Estimates, from a fitted model

For each compound: ML-estimated temperature of fusion [K]; ML-estimated shear modulus [gigapascals]; ML-estimated formation enthalpy [eV/atom]; ML-estimated characteristic Debye temperature [K]; ML-estimated highest phonon frequency [cm^-1]
AlP2 = 1422, 60, -0.50, 533, 481
Cs2ZrI6 = 1014, 6.3, -1.47, 107, 185
Li4H4Fe = 882, 32.1, -0.34, 638, 1179
LuSn4 (#87) = 954, 26.4, -0.37, 207, 159
NdScAg = 1117, 19.3, -0.24, 197, 176
TlCu = 710, 17.9, 0.09, 158, 176
Tb2HgPb = 1535, 24.9, -0.65, 158, 127
Na2PtW2O9 = 1230, 35.9, -1.90, 312, 911